Note: every value here is a machine-learned estimate of the named method's result; none was calculated or measured. Some random noise has been added.

Within the ML-HSE06 approximation, the defect-pair binding energy for the first-neighbour pair formed by substitutional Sb on the In site and vanadium at a site normally held by In in InP (remark: all defects neutral) takes the value about 0.6 eV.
For the interface between Ru(0001) and α-cristobalite-type SiO2(101) containing a sheet density of 6.1e14 C atoms per cm² (remark: not checked against measurements), the work of separation (relaxed separated slabs minus the joined interface, per unit area, with the impurity on its preferred side) expected from ML-r2SCAN is about 0.2 J/m².
When substitutional Cd directly beside one Pd atom in an interstitial position in silicon is treated with ML-HSE06, the association energy (energy released on pairing, with all species neutral) is 1.5 eV.
The ML-r2SCAN interfacial work of separation for Al3Sc(111) in contact with Zr-ended ZrB2(0001) (aluminium diboride structure) across an interface containing B at an areal density of 6.2 nm^-2 (remark: not checked against measurements) is 3.2 J/m².
